| Crystal | Symmetry | System | Theory | Remark | Result |
|---|---|---|---|---|---|
| Ba₉Na₃AsN₂ | P3m1 | - | ML-r2SCAN+rVV10 | - | formation energy -0.46 eV/atom |
| Ag₂CdSiTe₂S₂ | C2 | - | ML-DD-RSH-CAM with spin-orbit coupling | - | predicted band gap 1.79 eV |
| Sr7FeSi7F44 | P-1 | - | ML-r2SCAN+U | - | shear modulus 24.6 GPa |
| amorphous Se-Te-Sb-Ga (27 at.% Te, 15 at.% Sb and 12 at.% Ga, balance Se) | - | - | ML-r2SCAN+rVV10 | a learned potential made the glass | formation energy -0.21 eV/atom |
| C₂₀H₂₈Ag₂P₄Te₁₀Se₂ | P-1 | - | ML-r2SCAN+rVV10 | - | hole mass 2.15 m_e |
| C₇H₂NI₂Cl | P2₁/m | - | ML-r2SCAN+rVV10 | - | hole mass 2.78 m_e |
| BaAuGa | P6₃/mmc | (10-12) surface plane | an ML model of the study of adsorption in HSE06+D4 (starting from r2SCAN's structures) | - | adsorption energy of OH by HSE06+D4 -1.56 eV |
| BeReHCNO | P1 | - | ML-r2SCAN+rVV10 | - | bulk modulus 128 GPa |
| CuMn on top of a-ZrO₂ | - | - | ML-r2SCAN | a learned potential made the glass; this method failed a lab check | effective work function 4.08 eV |
| tetragonal MnAl(201) grown on pyroxene-type BiGaO₃(010) | - | - | ML-r2SCAN+rVV10 | this method failed a lab check | work of separation 1.01 J/m² |
| amorphous magnesium titanium silicon oxide (Mg₀.₄₉Ti₀.₃₁Si₀.₂O₁.₅₁) | - | - | ML-HSE06 | a learned potential made the glass | predicted gap with tail states 4.48 eV |
| GdBiS3 | P21/m | - | ML-r2SCAN and r2SCAN+rVV10 | - | electronic permittivity 8.2 |
| eulytite-type Bi₄Ge₃O₁₂(100)/MoSi2-type OsAl₂(001) | - | - | ML-r2SCAN+rVV10 with HSE06 band edges | - | valence offset (film less substrate) -2.55 eV |
| Mn₃Pd₄Ge₂ | P-3m1 | (01-12) surface plane | ML-RPBE | - | work function 4.25 eV |
| C49-TiSi2 on α-Ga2O3(0001) | - | - | ML-r2SCAN with HSE06 band edges | this method failed a lab check | electron barrier 0.23 eV |
| amorphous Te30Si28Ge27Ni15 oxide | - | - | ML-r2SCAN+rVV10 | a learned potential made the glass | density 4.15 g/cm³ |